Machine-learning estimates, not calculations

* film of Ti₃O(0001) on Ag₃Sn(100): ML-estimated r2SCAN+rVV10 interfacial work of separation 3.29 J/m^2
* film of NiGe(101) on BaMoO₃(110): ML-estimated r2SCAN+rVV10 interfacial work of separation 1.33 J/m^2
* Pnma Nb2C(100) on Fm-3m Ir(100): ML-estimated r2SCAN+rVV10 interfacial work of separation 4.83 J/m^2
* film of NiAs(101̄1) on Hf(0001): ML-estimated r2SCAN+rVV10 interfacial work of separation 4.01 J/m^2
* MgB-terminated aluminium diboride-structured MgB₂(101̄4)/TiN(001) interface: ML-estimated r2SCAN+rVV10 (remark: this method has passed no lab check, and failed one on pairs that react) interfacial work of separation 1.56 J/m^2
* film of hexagonal GaN(101̄0) on CsHgF₃(100): ML-estimated r2SCAN+rVV10 interfacial work of separation 2.03 J/m^2
* Pnma GdScO3(100) on P42/mnm TiO2(101): ML-estimated r2SCAN+rVV10 interfacial work of separation 1.61 J/m^2
* film of Co₂MnGe(110) on Co₂FeAl(110): ML-estimated r2SCAN+rVV10 interfacial work of separation 5.5 J/m^2
* CuPd(110) on VC(110) (rock salt structure): ML-estimated r2SCAN+rVV10 (remark: this method has passed no lab check, and failed one on pairs that react) interfacial work of separation 3.91 J/m^2
* film of SiO₂(101) (I4̄2d) on SnS₂(0001): ML-estimated r2SCAN+rVV10 interfacial work of separation 0.77 J/m^2
* film of TaSb₂(201̄) on SnS₂(0001): ML-estimated r2SCAN+rVV10 (remark: this method failed a lab check: work of separation) interfacial work of separation 0.3 J/m^2
* P4/nmm ZrSiS(001) on P63/mmc LiNbO2(0001): ML-estimated r2SCAN+rVV10 (remark: this method failed a lab check: work of separation) interfacial work of separation 0.79 J/m^2